Estimates for ideal, clean interfaces

crystal  functional  remark  result
Pmmn TaNi3(010) on P4/nmm TaMoN(001)  ML-r2SCAN+rVV10  -  interface separation energy 3.6 J m-2
film of AgCd2GaS4(010) on ZnPdF6(0001)  ML-r2SCAN+rVV10  -  interface separation energy 1 J m-2
film of Ca4Sb2O(001) on ZnGa2S4(100)  ML-r2SCAN+rVV10  -  interface separation energy 0.4 J m-2
film of Ta(110) on RuSe2(100)  ML-r2SCAN+rVV10  this method failed a lab check: work of separation  interface separation energy 3.3 J m-2
film of β-Co(111) on CaF2(111)  ML-r2SCAN+rVV10  this method failed a lab check: work of separation  interface separation energy 0.5 J m-2
film of Cu2O(111) on 4H SiC(0001)B  ML-r2SCAN+rVV10  -  interface separation energy 3.4 J m-2
film of CuAl2(211) on YH2(111)  ML-r2SCAN+rVV10  -  interface separation energy 1.8 J m-2
Pm-3m ScPd3(110) on Pm-3m TiIr3(110)  ML-r2SCAN+rVV10  -  interface separation energy 5.6 J m-2
film of Cs(100) on LaMg(100)  ML-r2SCAN+rVV10  -  interface separation energy 0.4 J m-2
P63/mcm Ti5Si3(10-10) on Fm-3m Pd(111)  ML-r2SCAN+rVV10  -  interface separation energy 5.1 J m-2
film of SrNbO3(100) on ScAl3(110)  ML-r2SCAN+rVV10  -  interface separation energy 2.1 J m-2
film of tetragonal PbTiO3(100) on Rb2O(110)  ML-r2SCAN+rVV10  -  interface separation energy 1.6 J m-2
Pm-3m ScPt3(111) on P6222 NbGe2(10-10)  ML-r2SCAN+rVV10  -  interface separation energy 3.2 J m-2
film of YPt2(110) on tetragonal MoO2(100)  ML-r2SCAN+rVV10  -  interface separation energy 2.6 J m-2
film of Pb(100) on TaAs2(20-1)  ML-r2SCAN+rVV10  -  interface separation energy 1.2 J m-2
film of Y2BiO2(103) on CrSBr(001)  ML-r2SCAN+rVV10  this method failed a lab check: work of separation  interface separation energy 0.4 J m-2
F-43m TaRuSb(110) on Pa-3 MgSe2(100)  ML-r2SCAN+rVV10  -  interface separation energy 2 J m-2
film of Ti(0001) on Pt-terminated PtCoO2(0001)  ML-r2SCAN+rVV10  this method has passed no lab check, and failed one on pairs that react  work of interfacial separation per unit area 7.9 J m-2
film of LiCl(100) on SrMoO4(001)  ML-r2SCAN+rVV10  -  interface separation energy 0.4 J m-2
film of FeRh(100) on RbErS2(10-14)  ML-r2SCAN+rVV10  this method failed a lab check: work of separation  interface separation energy 1.5 J m-2
film of YCu5(10-10) on LaOCl(001)  ML-r2SCAN+rVV10  this method failed a lab check: work of separation  interface separation energy 0.6 J m-2
I4/mmm Y2BiO2(103) on I4/mmm TiH2(101)  ML-r2SCAN+rVV10  -  interface separation energy 1.2 J m-2
film of HfB2(10-11) on SrSn(111)  ML-r2SCAN+rVV10  -  interface separation energy 1.7 J m-2
film of V3B2(201) on ilmenite-type CaSnO3(10-14)  ML-r2SCAN+rVV10  this method failed a lab check: work of separation  interface separation energy 3 J m-2